# A fitted model's guesses for known or invented materials

KY2CuS4 in Cmcm, No. 63 was studied in ML-r²SCAN, where its birefringence equals 0.201.
ZnMnF5 in C2/c was studied in ML-r²SCAN+U, where its ∂Eg/∂p equals -16 meV/GPa.
Within ML-r²SCAN+U, PbCo2V2O8 in I41cd, No. 110 is found to have an in-plane (ab) hole effective mass of 10.3 m0.
Fm-3m Xe(100) on I-42m Cu2WS4(001) was studied in ML-r²SCAN+rVV10, where its dipole-induced potential shift at the interface equals -0.04 eV.
Within ML-r²SCAN, lutetium orthotantalate in P2/c, No. 13 is found to have an electron effective mass including polaronic renormalisation of 4.9 m0.
nickel(IV) fluoride in P21/c, No. 14 was studied in ML-r²SCAN+rVV10, where its mass-specific isochoric heat capacity at 298 K equals 0.714 J/g·K.
Ca2Co3PtAs4 in P-4m2, No. 115 was studied in ML-r²SCAN, where its logarithmic derivative of the magnetic moment with respect to volume equals 1.57.
MgAl2H2F6 in P-3m1, No. 164 was studied in ML-r²SCAN+SOC, where its spin-splitting parameter α of the valence band equals 0.0000 eV Å.
Within ML-r²SCAN, ZrCrB in P4/nmm, No. 129 is found to have an Im ε_inter at ħω = 2 eV of 24.5.
Within ML-r²SCAN, HfCu8In3 in R3m, No. 160 is found to have a fraction of incident sunlight absorbed by an opaque specimen of 30.8 %.
CaSmMg2GaPt9 in R-3m, No. 166 was studied in ML-r²SCAN, where its resistivity × MFP, worst axis equals 25.3 ×10⁻¹⁶ Ω m².
Within ML-r²SCAN+SOC, O16H14CdN6 in P21/c is found to have a spin splitting ΔCB of 0.0 meV.
Within ML-r²SCAN+rVV10, BaPuCl4 in C2/c is found to have a density of states effective mass of holes of 14.6 m0.
Within ML-r²SCAN, La3Mg7ZnCoSi4 in P-3m1, No. 164 is found to have a largest principal value of ωp of 2.26 eV.
Sc2VB6RhS16 in Pmn21, No. 31 was studied in ML-r²SCAN+rVV10 shifted to the HSE06 gap, where its birefringence in the long-wavelength limit equals 0.269.
Within ML-r²SCAN, Sr3TiSn2O9 in P-3m1 is found to have a reflectivity below the band gap of 0.121.
Cu14AuZn in Amm2, No. 38 was studied in ML-r²SCAN, where its cohesive energy equals 3.69 eV/atom.
Within ML-r²SCAN+rVV10, Ca3Te2S in P-3m1, No. 164 (at 300 K) is found to have a c-axis lattice thermal conductivity of 4.5 W/m-K.
FeYO2 in R-3m, No. 166 was studied in ML-r²SCAN, where its net spin moment equals 0.000 μB/atom.
Within ML-r²SCAN with HSE06 band edges, LaPd3 on SiGe(110) (remark: this method failed a lab check) is found to have a Schottky barrier Φp of 0.29 eV.
Within ML-r²SCAN, Sr2Cu3ZnSi4 in P-4m2, No. 115 is found to have a reflectance dip wavelength of 510 nm.
Ba2FeNb4O9 in Cmcm, No. 63 was studied in ML-r²SCAN, where its net spin moment equals 0.001 μB/atom.
Cmcm KCuO2(010) on I-42m Cu2ZnSiTe4(001) was studied in ML-r²SCAN+rVV10 with HSE06 band edges, where its band offset CBM(film) − CBM(substrate) equals 0.39 eV.
Within ML-r²SCAN+rVV10, Ba5Y4Pa6Se25 in Cmmm, No. 65 is found to have a cohesive energy of 5.35 eV/atom.